Estimates for ideal, clean interfaces

Q: What does surrogate r2SCAN+rVV10 give for a Nb3Se4(10-10)/Zr5Si3(10-10) junction?
A: The work of separation (WoS) is 2.29 J/m^2.

Q: What does surrogate r2SCAN+rVV10 give for a Hf3Si2(111)/PrMg(100) junction?
A: The work of separation (WoS) is 2.44 J/m^2.

Q: What does surrogate r2SCAN+rVV10 give for Fm-3m Co2MnAl(110) on I4/mmm Bi2O2Se(112) (remark: this method failed a lab check: work of separation)?
A: The work of separation (WoS) is 1.51 J/m^2.

Task: estimate the surrogate r2SCAN+rVV10 result for Pm-3n Nb3Te(110) on F-43m BN(110) (remark: this method failed a lab check: work of separation).
Answer: work of separation (WoS) 2.36 J/m^2

Q: What does surrogate r2SCAN+rVV10 give for a TaB(001)/Y3Ge4(001) junction?
A: The work of separation (WoS) is 2.77 J/m^2.

Q: What does surrogate r2SCAN+rVV10 give for a MnAl(001)/VRh3(100) junction?
A: The work of separation (WoS) is 4.96 J/m^2.

Q: What does surrogate r2SCAN+rVV10 give for a Co2MnGa(100)/LaPd3(100) junction?
A: The work of separation (WoS) is 4.47 J/m^2.

Q: What does surrogate r2SCAN+rVV10 give for a NbC(100)/Bi12SiO20(100) junction (remark: this method failed a lab check: work of separation)?
A: The work of separation (WoS) is 1.39 J/m^2.